# Approximate values from a learned model for real and hypothetical materials (not calculations)

[ML-hybrid DFT (HSE06)] Ga₂O₈P₃ (space group C2/c): electronic permittivity = 2.9
[ML-hybrid DFT (HSE06)] BaPtGeO5 (space group C2/c): electronic permittivity = 5.0